Estimated by a model fitted to DFT

Pnnm FeAs2(101) on P63/mmc InGaO3(11-20) by ML-predicted r²SCAN+rVV10 -> work of separation 1.4 J/m²
Ni2Ge (100) covered by AlB2-type YSi2 (10-11) by ML-predicted r²SCAN+rVV10 -> work of separation 2.4 J/m²
Sr3V2O8 (0001) covered by WS2 (0001) by ML-predicted r²SCAN+rVV10 -> work of separation 0.4 J/m²
P4/nmm ZrSiSe(001) on P4/nmm BiOCl(001) by ML-predicted r²SCAN+rVV10 (remark: this method failed a lab check: work of separation) -> work of separation 0.2 J/m²